Estimated by a model fitted to DFT

Within ML-HSE06 hybrid DFT, a defect pair of a Cu interstitial defect and a substitutional Fe impurity at the Hf site in monoclinic HfO2 is found to have an association energy (positive means attraction) for Fermi level at the host's own trapped hole's level of -0.18 eV.

A defect pair of a F interstitial defect and a substitutional Zr impurity at the Si site in 4H-SiC was studied in estimated HSE06 hybrid DFT, where its association energy (positive means attraction) for (Zr_Si–F_i)^+ formed from Zr_Si^0 + F_i^+ equals 1.11 eV.

A defect pair of a substitutional Si impurity at the O site and a substitutional Fe impurity at the Al site in α-Al2O3 in #167 was studied in ML-HSE06 hybrid DFT (remark: shallow levels aren't counted), where its (-/2-) defect level above the top of the valence band equals 5.23 eV.